Rough figures, taken from calculations and perturbed at random

Calculations on the W_Hf-Y_Hf pair in monoclinic HfO2 with approximate HSE06 yield a binding energy of the complex formed via W_Hf(0) + Y_Hf(-1) → W_Hf–Y_Hf(-1) of -0.12 eV.
With approximate HSE06, we obtain for a complex of the N interstitial and O at a site normally held by C at nearest-neighbour separation in 4H-SiC (remark: O_C–N_i(0) can rearrange into a lower defect; O_C–N_i can rearrange into a lower defect; N_i can rearrange into a lower defect) a binding energy with pair and constituents neutral of 3.09 eV.